Surrogate-model predictions

- 2H-WSe2, K replacing W complexed with O replacing Se (KW–OSe): ML-estimated hybrid DFT (HSE06) binding energy (positive if they attract) (K_W(-1) + O_Se(0) → K_W–O_Se(-1)) 1.41 eV
- wurtzite GaN, diffusion of interstitial Ni, charge state +1: ML-estimated DFT (r2SCAN) migration barrier 0.81 eV
- tetragonal O4 Si1 Zr1 (I41/amd), Cu replacing Zr complexed with Y replacing Zr (CuZr–YZr): ML-predicted hybrid DFT (HSE06) (remark: shallow levels aren't counted) transition level above valence band (-2/-3) 2.39 eV
- corundum (Al2O3), Fe replacing Al complexed with the Al vacancy (FeAl–VAl): estimated hybrid DFT (HSE06) binding energy (positive if they attract) (between neutral defects) 1.02 eV